Surrogate-model predictions

Compound & System & Functional & Remark & Result \\
\hline
monoclinic HfO2 & complex of Br on the O site and C on the Hf site & ML-predicted HSE06 & shallow levels aren't counted & CBM-referenced depth of ε(+1/-1) 1.69 eV \\
4H-SiC & Ga on C's site next to interstitial O & ML-HSE06 & shallow levels aren't counted & transition level above valence band (+2/+1) 0.28 eV \\